Rough figures, taken from calculations and perturbed at random

compound  system  functional  (+1/0) level measured from the valence band maximum [eV]
monoclinic HfO2  one Mg atom in place of a host Hf atom paired with the N-on-O substitution at nearest-neighbour distance  approximate HSE06  2.01